All values below are estimates from a machine-learned model of what the named method would give, not calculations or measurements. Some random noise has been added.

Our estimated HSE06 estimate of the binding energy (positive if they attract) (between neutral defects) for the vacancy–Ag complex (v_Sc–Ag_i) in cubic Sc2O3 is 7.70 eV.
Using estimated HSE06, we find that the binding energy Eb (positive if bound) for neutral defects for a N atom occupying an O lattice site paired with a Cr atom occupying an In lattice site (NO–CrIn) in bixbyite diindium trioxide is 2.0 eV.
Applied to the Ta(110)/GaN(10-10) interface with 5.3 atoms/nm² of H (remark: this method failed its lab check), estimated r2SCAN+rVV10 gives the relaxed work of separation (cost per unit area of detaching the film, with the impurity on the more favourable face) as about 3.0 J/m².
Estimated HSE06 | the Br_Ge-F_Ge associate in zinc-blende SiGe (No. 216, long-range-ordered alloy) | binding energy (neutral defects, energy released on pairing) | 2.7 eV
Density functional theory with estimated r2SCAN+rVV10 puts the separation energy per unit area (after relaxation, impurity kept on the side that minimizes the energy) for Sb(0001) in contact with ε-TaN-type TaN(10-11) across an interface containing S impurities at 1.4e15 cm⁻² (remark: this method has passed no lab check, and failed one on pairs that react) at about 0.78 J/m².
For Ta-terminated Ta2B(001) coated with Sc(0001), with 2.0 Ti atoms per square nanometre at the boundary (remark: not checked against measurements), the estimated r2SCAN relaxed work of adhesion is 3.47 J/m².
